Approximate values from a learned model for possibly hypothetical materials (not calculations)

Task: estimate the ML-r2SCAN+rVV10 result for a NaCl(100)/CaP(10-10) junction (remark: this method failed a lab check).
Answer: work of separation (WoS) 0.61 J m-2

Q: What does ML-r2SCAN+rVV10 give for a t-ZrO2(100)/Bi2SiO5(100) junction (remark: this method failed a lab check)?
A: The work of separation (WoS) is 1.74 J m-2.

Task: estimate the ML-r2SCAN+rVV10 result for a Ta3N5(001)/BiOF(001) junction (remark: this method failed a lab check).
Answer: work of separation (WoS) 1.02 J m-2

Task: estimate the ML-r2SCAN+rVV10 result for a Co2FeAl(110)/ZnSnAs2(110) junction (remark: this method failed a lab check).
Answer: work of separation (WoS) 2.31 J m-2

Task: estimate the ML-r2SCAN+rVV10 result for a NbP(101)/orthorhombic CaSnO3(001) junction, coincidence cell 2 (remark: this method failed a lab check).
Answer: work of separation (WoS) 2.65 J m-2

Task: estimate the ML-r2SCAN+rVV10 result for a MoN(10-10)/Li3Sb(110) junction, coincidence cell 2 (remark: this method failed a lab check).
Answer: work of separation (WoS) 1.69 J m-2

Task: estimate the ML-r2SCAN+rVV10 result for a Nb3Au(110)/hexagonal CdS(10-10) junction (remark: this method failed a lab check).
Answer: work of separation (WoS) 2.44 J m-2

Q: What does ML-r2SCAN+rVV10 give for a TaS2(0001)/hexagonal BN(0001) junction (remark: this method failed a lab check)?
A: The work of separation (WoS) is 0.31 J m-2.

Task: estimate the ML-r2SCAN+rVV10 result for a MgH2(110)/NaYS2(0001) junction, coincidence cell 3 (remark: this method failed a lab check).
Answer: work of separation (WoS) 0.32 J m-2

Q: What does ML-r2SCAN+rVV10 give for a Ta2C(0001)/HfC(100) junction (remark: this method failed a lab check)?
A: The work of separation (WoS) is 3.95 J m-2.

Q: What does ML-r2SCAN+rVV10 give for a Sm(0001)/PrOI(001) junction (remark: this method failed a lab check)?
A: The work of separation (WoS) is 0.48 J m-2.

Task: estimate the ML-r2SCAN+rVV10 result for a Cu6Sn5(100)/InGaN2(100) [wurtzite (11-20)] junction (remark: this method failed a lab check).
Answer: work of separation (WoS) 1.80 J m-2